Estimated by a model fitted to DFT

We ran ML-r2SCAN+rVV10 on P3121 Te(10-10) on Pca21 ZrO2(100) and found that its work of separation W_sep is 0.3 J/m². We ran ML-r2SCAN+rVV10 on P63/m Ba4Ta2O9(0001) on Pnnm FeAs2(001) and found that its work of separation W_sep is 0.5 J/m². We ran ML-r2SCAN+rVV10 on Fm-3m HfB12 (111) on top of F-43m InSb (111)A (remark: this method failed a lab check: work of separation) and found that its work of separation W_sep is 1.5 J/m². We ran ML-r2SCAN+rVV10 on Fm-3m YH2(110) on F-43m InAs(110) (remark: this method failed a lab check: work of separation) and found that its work of separation W_sep is 1.2 J/m².